Machine-learning estimates for real and hypothetical materials (not first-principles results)

Task: estimate the ML-r2SCAN meta-GGA result for U₂Rh₂In (No. 127).
Answer: bulk modulus 115 GPa

Task: estimate the ML-r²SCANh result for Sm₃AuO₆ (No. 2).
Answer: low-frequency dielectric constant 15.2

Task: estimate the ML-r2SCAN meta-GGA result for a C₄₉-TiSi₂/CdS(0001̄) stack.
Answer: areal energy density of the interface 0.00 J/m^2

Task: estimate the ML-r²SCAN with HSE06 band edges result for K on Hf's site in K2YHf2O2N3 (R-3m) (remark: further charges may be stable).
Answer: (0/1−) defect level above the top of the valence band 0.56 eV